Machine-learning estimates for real and hypothetical materials (not simulated directly):

With ML-DFT-r2SCAN, we obtain for tetragonal Sc$_{5}$Mg$_{4}$Ti (P4/mmm) a room-temperature resistivity of 51 μΩ·cm.

Calculations on tetragonal Ni$_{2}$Si (I4/mmm) with ML-DFT-r2SCAN yield a room-temperature resistivity of 7.3 μΩ·cm.

With ML-DFT-r2SCAN, we obtain for cubic YTi$_{4}$Te$_{3}$ (Fm$\bar{3}$m) a room-temperature resistivity of 92 μΩ·cm.

Calculations on monoclinic GaHf$_{6}$N$_{3}$ (P2$_{1}$/m) with ML-DFT-r2SCAN yield a room-temperature resistivity of 87 μΩ·cm.

Calculations on Ni₄TmAs₂ (No. 143) with ML-DFT-r2SCAN yield a room-temperature resistivity of 73 μΩ·cm.

With ML-DFT-r2SCAN, we obtain for orthorhombic Er$_{4}$ScTe$_{3}$Pd (Cmmm) a room-temperature resistivity of 82 μΩ·cm.

With ML-DFT-r2SCAN, we obtain for RhSe2 (Pa-3) a room-temperature resistivity of 82 μΩ·cm.

With ML-DFT-r2SCAN, we obtain for Ta3Cr3Ge4B8 (P6/mmm) a room-temperature resistivity of 38.8 μΩ·cm.